Output of a DFT surrogate for known or invented materials.

amorphous Mg55La33Si12 oxide by ML-HSE (remark: a learned potential made the glass) => predicted Eg including tail states 4.9 eV
TiSi₂(111) (Fddd) with an orthorhombic VB(001) overlayer, lattice match 2 by ML-r2SCAN+rVV10 (remark: this method failed a lab check) => interfacial work of separation 3.7 J/m^2
Ca₂Ga₂Se₂S₃ (Pbca, orthorhombic) by ML-r²SCAN => hole mass 1.4 mₑ
amorphous BLaO₃/4H-SiC by ML-r2SCAN with hybrid band edges (remark: a learned potential made the glass; this method failed a lab check) => conduction band offset (CBO, BLaO₃ relative to 4H-SiC) 1.4 eV
amorphous Si₀.₄₉Sr₀.₄₆Ta₀.₀₅O₀.₈₈₃N₀.₄₅₅ by an ML model of a learned potential => mass per unit volume 4.0 g cm⁻³
lanthanum aluminum telluride (La₅AlTe₄) (I4/m, tetragonal), neutral tellurium-site vacancy (VTe), under tellurium-rich conditions by ML-r2SCAN+D4 => formation energy E_f 4.5 eV
Ti9Fe24Si2Pt (R3m) by ML-GGA-PBEsol => ΔHf -0.3 eV/atom
junction between InSb and In₀.₆₂₅Al₀.₁₂₅Ga₀.₂₅As grown on Zn₀.₁₈₇₅Mg₀.₈₁₂₅S(001) by ML-HSE06 + spin-orbit coupling (remark: this method failed a lab check) => conduction band offset (In₀.₆₂₅Al₀.₁₂₅Ga₀.₂₅As relative to InSb) 0.1 eV
C₈H₆O₅Zn (I4/m, tetragonal) by ML-HSE06, on the structure from r2SCAN => optical dielectric constant 2.6
amorphous Ge₈Si₁₁As₁₂Se₆₉ by ML-r2SCAN+D3 (remark: a learned potential made the glass) => ΔEf -0.2 eV/atom
Ba5Ca2Hf2Mg3Zr3Se20 (Imm2), (112) surface by ML-r²SCAN => IP 5.3 eV
crystalline W3Zr on amorphous ZrO2 with 4.5 O/nm² between them by ML-r²SCAN (remark: a learned potential made the glass) => rigid work of separation 3.8 J/m^2
cubic GaSb(110) with a cubic SiC₂N₄(110) overlayer by ML-r2SCAN+rVV10 (remark: this method failed a lab check) => interfacial work of separation 0.5 J/m^2
indium gallium selenide (InGa₂Se₄) (Imm2, orthorhombic), (011) surface by ML-r2SCAN+rVV10 => IP 5.8 eV
bismuth sulfide (Bi₁₀S₁₉) (P4₂/n, tetragonal), (001) surface, from the bulk band edges by ML-r²SCAN => IP 5.5 eV
calcium gold niobium oxide (Ca₂AuNbO₆) (P2₁/m, monoclinic) by ML-HSE06 with spin-orbit coupling where it matters, averaged at 300 K, over all directions => average effective mass of holes with the HSE06 hybrid functional 1.9 mₑ
amorphous Sn₁₃Ge₅Se₈₂ by ML-r2SCAN+rVV10 (remark: a learned potential made the glass) => density (d) 4.5 g cm⁻³
monoclinic NbTe₂(10-1)/cubic BeS(110), lattice match 2 by ML-r2SCAN+rVV10 with HSE06 band edges (remark: this method failed a lab check) => n-type SBH 1.9 eV
Cs3YTe3 (C2/m), at 300 K by ML-r2SCAN+rVV10 => lattice thermal conductivity κl in the absence of isotopic disorder 0.32 W/m·K
orthorhombic AuSn₄(001)/orthorhombic Sb₂S₃(100) by ML-r2SCAN+rVV10 with HSE06 band edges (remark: this method failed a lab check) => n-type SBH 0.4 eV
Cs₅Nb₃Cr₁₀Ru₂F₅ (P-1, triclinic) by ML-HSE => predicted band gap Eg 0.0 eV
Sr₃GaHO₄ (Pnma, orthorhombic), at a temperature of 300 K by ML-r²SCAN => lattice thermal conductivity κl in the absence of isotopic disorder 2.3 W/m·K
Y3GaO (Cmcm), (100) surface by ML-r2SCAN+rVV10 => work function 2.9 eV
Ca-Co-Ti compound CaCo₄Ti (F-43m, cubic) by ML-r2SCAN, quasi-harmonic to first order => mean linear thermal expansion coefficient at room temperature from r2SCAN 15 ×10⁻⁶ K⁻¹
amorphous Ge₆Sb₈Se₈₆ by ML-r2SCAN with HSE06's shift (remark: a learned potential made the glass; this method failed a lab check) => predicted Tauc gap 1.4 eV
crystalline PbRuC2 on amorphous Al2O3 by ML-r²SCAN (remark: a learned potential made the glass) => rigid work of separation 0.7 J/m^2
junction between Zn₀.₆₂₅Mg₀.₃₇₅S₀.₃₇₅Se₀.₆₂₅ and In₀.₀₆₂₅Al₀.₃₁₂₅Ga₀.₆₂₅As₀.₅P₀.₅ grown on Al₀.₂₅Ga₀.₇₅As(001) by ML-HSE06 + spin-orbit coupling (remark: this method failed a lab check) => valence band offset (Zn₀.₆₂₅Mg₀.₃₇₅S₀.₃₇₅Se₀.₆₂₅ relative to In₀.₀₆₂₅Al₀.₃₁₂₅Ga₀.₆₂₅As₀.₅P₀.₅) -1.1 eV
CoPd3 (Pm-3m), Pd migration by the vacancy mechanism, path: the easiest by ML-r2SCAN on a learned potential's paths => migration energy ΔEm 0.9 eV
Hf-Re-Ag compound Hf₂ReAg (P4/mmm, tetragonal), (112) surface by ML-r²SCAN => work function 3.8 eV
potassium sodium lithium phosphide (K₄NaLiP₁₈) (P1, triclinic), K and Na on each other's sites, charge: 0 by ML-r²SCAN => antisite pair formation energy (nearby sites) 0.0 eV
La-Ag-Ga compound La₄AgGa (P4/mcc, tetragonal) by ML-r²SCAN => plasma energy ħω_p 2.6 eV
indium vanadium selenide (In₂V₉Se₁₆) (P-1, triclinic), (100) surface by ML-RPBE => adsorption energy of atomic oxygen at the GGA-RPBE level 0.3 eV